Be3Al2SiS8(100) surface [P-4, #81], from the bulk band edges | ML-HSE06 | ionization potential: 7.57 eV
TiNbC2(110) surface [P4/mmm, #123] | an ML model of the study of adsorption in HSE06 (starting from r2SCAN's structures) | adsorption energy of CO by HSE06: -0.76 eV
BaLu2(P2O7)2 [P-1, #2], Mg-for-Lu substitution (Mg_Lu) | ML-HSE06 (remark: further charges may be stable) | transition level above valence band (0/-1): 0.81 eV
amorphous Y49Si32Al19 oxide | an ML model of a learned potential | density: 3.96 g/cm³
Ca4GeSO8 [C2/c, #15], native O interstitial (O_i) | an ML model of the study of a defect (r2SCAN, against HSE06's band edges) (remark: further charges may be stable) | defect's formation energy in mid-gap, under the growth that favours it: 1.10 eV
BaAl2O4 [P63, #173], Ti-for-Al substitution (Ti_Al), optimal growth conditions for forming the defect | ML-r2SCAN with HSE06 band edges (remark: further charges may be stable) | formation energy with Fermi level in mid gap: -0.65 eV
BaCa4TeSe5 [I4/mmm, #139] | ML-r2SCAN and r2SCAN+rVV10 | electronic permittivity: 5.96
AgCu2TaS4 [I-42m] | ML-HSE06 | electronic permittivity: 6.10
Cd3BeTe8 [P2/c, #13] | ML-r²SCAN | bulk modulus: 30.2 GPa
AlSb(102) surface [P4/nmm, #129] | ML-r2SCAN+rVV10 | work function: 4.53 eV
amorphous Ge7As4Te69S20 | ML-r2SCAN+D3 (remark: a learned potential made the glass) | formation energy: 0.05 eV/atom
Ag with Mg in solid solution (500 K) | ML-r²SCAN | free energy of segregation to grain boundaries: -0.14 eV
SrLaGa3 [Cmcm, #63] | ML-r²SCAN | resistivity at 300 K: 90 μΩ cm
CaLaScNi3P3 [Cmm2, #35] | ML-r²SCAN | bulk modulus: 110 GPa
Pt2ScCu8 [P4/mmm, #123] | ML-r²SCAN | plasma frequency: 4.85 eV
TlPbSbBr6 [P-31c, #163] | ML-HSE06 | predicted band gap: 2.85 eV